Estimates for ideal, clean interfaces

crystal	method	work of separation [J/m²]
Cu2HgSiTe4(001) [I-42m] on a SnF4(001) [I4/mmm] substrate	ML-r2SCAN+rVV10	0.2